Estimated by a model fitted to DFT

wurtzite gallium nitride [#186], Fe interstitial complexed with a vanadium interstitial | surrogate hybrid DFT (HSE06) | binding energy of the complex for neutral defects (energy released on pairing) 0.9 eV
IGZO [#10], substitutional Sn on the Zn site complexed with an O interstitial (Sn$_{Zn}$–O$_{i}$), atomically ordered alloy | estimated hybrid DFT (HSE06) | binding energy of the complex for Fermi level at the valence band maximum (energy released on pairing) -0.96 eV
wurtzite aluminum nitride, substitutional Zn on the Al site complexed with a Fe interstitial (Zn$_{Al}$–Fe$_{i}$) | ML-hybrid DFT (HSE06) | binding energy of the complex for Fermi level at the conduction band minimum (energy released on pairing) 0.28 eV
anatase TiO2 [I41/amd], Zn on Ti's site next to a vacancy of Ti | estimated hybrid DFT (HSE06) | binding energy of the complex for Zn$_{Ti}$ (q = -2) + V$_{Ti}$ (q = -4) -> (Zn$_{Ti}$-V$_{Ti}$) (q = -6) (energy released on pairing) -0.49 eV
diamond-cubic Ge [Fd-3m], B on Ge's site next to Pd on Ge's site | estimated hybrid DFT (HSE06) | binding energy of the complex for B$_{Ge}$ (q = -1) + Pd$_{Ge}$ (q = +1) -> (B$_{Ge}$-Pd$_{Ge}$) (q = 0) (energy released on pairing) 0.22 eV
zinc-blende InP [F-43m], Al on In's site next to O on P's site | surrogate hybrid DFT (HSE06) | binding energy of the complex for Al$_{In}$ (q = 0) + O$_{P}$ (q = 0) -> (Al$_{In}$-O$_{P}$) (q = 0) (energy released on pairing) 0.2 eV
m-zirconia, F interstitial complexed with a vanadium interstitial | ML-predicted hybrid DFT (HSE06) | binding energy of the complex for Fermi level at the conduction band minimum (energy released on pairing) 0.1 eV
β-gallium oxide, substitutional Ag on the Ga site complexed with substitutional Fe on the Ga site (Ag$_{Ga}$–Fe$_{Ga}$) | ML-hybrid DFT (HSE06) | binding energy of the complex for Ag$_{Ga}$ (q = +1) + Fe$_{Ga}$ (q = +1) -> (Ag$_{Ga}$-Fe$_{Ga}$) (q = +2) (energy released on pairing) 0.02 eV
4H-silicon carbide, substitutional F on the C site complexed with a Si interstitial (F$_{C}$–Si$_{i}$) | ML-hybrid DFT (HSE06) | binding energy of the complex for F$_{C}$ (q = 0) + Si$_{i}$ (q = -1) -> (F$_{C}$-Si$_{i}$) (q = -1) (energy released on pairing) 5 eV
diamond cubic silicon [#227], Pd at a substitutional site complexed with a K interstitial (Pd$_{Si}$–K$_{i}$) | surrogate hybrid DFT (HSE06) | binding energy of the complex for Pd$_{Si}$ (q = -1) + K$_{i}$ (q = +1) -> (Pd$_{Si}$-K$_{i}$) (q = 0) (energy released on pairing) 0.61 eV
HfO2 [Pca21], Mg on Hf's site next to W on Hf's site | ML-predicted hybrid DFT (HSE06) | binding energy of the complex for Mg$_{Hf}$ (q = -2) + W$_{Hf}$ (q = -3) -> (Mg$_{Hf}$-W$_{Hf}$) (q = -5) (energy released on pairing) -0.73 eV
ZB gallium arsenide, substitutional Hf on the Ga site complexed with substitutional Ta on the Ga site (Hf$_{Ga}$–Ta$_{Ga}$) | ML-hybrid DFT (HSE06) | binding energy of the complex for Hf$_{Ga}$ (q = +1) + Ta$_{Ga}$ (q = +2) -> (Hf$_{Ga}$-Ta$_{Ga}$) (q = +3) (energy released on pairing) -0.53 eV